Q: What does ML-HSE06 hybrid DFT give for orthorhombic Ba8Hf8O25 in #47?
A: The estimated band gap is 4.63 eV.

Task: estimate the ML-HSE06 hybrid DFT result for tetragonal Zn8KHI8Br2 in #115.
Answer: estimated band gap 2.79 eV

Q: What does ML-HSE06 hybrid DFT give for monoclinic AgLa4SSe2 in #10?
A: The estimated band gap is 0.00 eV.

Q: What does ML-HSE06 hybrid DFT give for monoclinic Cd3ZnAlTi5Sc in #12?
A: The estimated band gap is 0.00 eV.

Task: estimate the ML-HSE06 hybrid DFT result for triclinic Ce3Na6Si2Sb3Se14 in #2.
Answer: estimated band gap 2.20 eV

Q: What does ML-HSE06 hybrid DFT give for monoclinic La6As2TeS3 in #12?
A: The estimated band gap is 0.00 eV.

Task: estimate the ML-HSE06 hybrid DFT result for monoclinic Rb6BrCl5 in #12.
Answer: estimated band gap 6.09 eV

Q: What does ML-HSE06 hybrid DFT give for monoclinic RbAsH2S2 in #12?
A: The estimated band gap is 3.60 eV.

Q: What does ML-GW (G₀W₀@r2SCAN) give for monoclinic TiZrTh2Hf2Ca6N12 in #12?
A: The estimated band gap is 1.47 eV.

Q: What does ML-HSE06 hybrid DFT give for monoclinic SnAlInTe in #9?
A: The estimated band gap is 1.04 eV.

Task: estimate the ML-HSE06 hybrid DFT result for rhombohedral Bi3Mg6As in #148.
Answer: estimated band gap 0.83 eV

Q: What does ML-HSE06 hybrid DFT give for Cr30Sn3Ge2Te5O5 in P-42m?
A: The estimated band gap is 0.00 eV.